Estimated by a model fitted to DFT

surrogate HSE run on α-quartz SiO2 [P3221], N on O's site next to interstitial Si (remark: shallow levels aren't counted) finished: transition level above valence band (+1/-1) = 6.14 eV
ML-predicted r²SCAN run on Nb [#229], diffusion of the Br_Nb-V_Nb complex, bcc finished: migration barrier = 1.12 eV
surrogate HSE run on MgO [Fm-3m], Al on Mg's site next to Be on Mg's site finished: binding energy (positive if they attract) (Fermi level at the conduction band's bottom) = 0.74 eV
ML-HSE run on SiC [#216], interstitial As (As_i) diffusion, 3C, charge state -1 finished: migration barrier = 1.85 eV
ML-estimated HSE run on cubic Y2O3, complex formed by Sc incorporated on the Y sublattice and Mn incorporated on the Y sublattice (remark: shallow levels aren't counted) finished: transition level above valence band (+2/+1) = 0.62 eV
surrogate HSE run on α-quartz GeO2 [P3121], Cd on Ge's site next to F on O's site finished: binding energy (positive if they attract) (Fermi level at mid-gap) = 2.82 eV
ML-HSE run on molybdenite (MoS2) [#194], Ge–Cl defect pair (Ge_Mo–Cl_S) finished: binding energy (positive if they attract) (Fermi level at the valence band's top) = 0.57 eV
ML-estimated HSE run on zinc-blende SiGe [F-43m], Ag on Si's site next to C on Si's site, an ordered alloy finished: binding energy (positive if they attract) (Ag_Si(-2) + C_Si(0) → Ag_Si–C_Si(-2)) = 0.34 eV